Values estimated by a neural network for possibly hypothetical materials (not first-principles results)

a C2/m Ni3Sn4 (001) contact to P3121 Te (10-10) was studied in ML-r²SCAN+rVV10 with HSE06 band edges (remark: this method failed a lab check), where its electron barrier equals 0.32 eV.
Ge (111) covered by Sr5Ge3 was studied in ML-r2SCAN, where its interface energy equals 0.17 J/m².
Within ML-HSE06, V_N in β-Li3BN2 (remark: further charges may be stable) is found to have a transition level above valence band (0/-1) of 4.17 eV.
Within ML-r2SCAN, I dissolved in Au at 600 K is found to have a free energy of segregation to grain boundaries of -0.69 eV.
Pnnm Ti2Se (100) covered by Ccce AuSn4 (001) was studied in ML-r²SCAN+rVV10 (remark: this method failed a lab check), where its work of separation equals 2.08 J/m².
Within ML-r2SCAN, Y3Sc2Ga7 (R-3m) is found to have a shear modulus of 55 GPa.
Within ML-HSE06, Cr on Ge's site in BeGeN2 (Pna21) (remark: further charges may be stable) is found to have a transition level above valence band (+1/0) of 0.83 eV.
the single-layer SnS2/VSe2 interface was studied in ML-r²SCAN+rVV10, where its unrelaxed work of separation equals 0.24 J/m².
Si0.5Al0.37Ca0.13O1.026N0.44 glass was studied in ML-r²SCAN+rVV10 (remark: a learned potential made the glass), where its Young's modulus equals 130 GPa.
Within ML-r²SCAN+U, Mg2NbO2(BO3) (Pbam) is found to have a shear modulus of 90 GPa.
Within ML-r2SCAN, Tl4UO2(CO3)3 (C2/c) is found to have a hole mass of 3.4 m_e.
Within ML-r2SCAN, YbCo2Si2 (I4/mmm) is found to have a phonon-limited resistivity at 300 K of 11.6 μΩ cm.